1. La3AuGeSe7 (P63): ML-r2SCAN+rVV10 minimum lattice thermal conductivity κ_min 0.517 W/m-K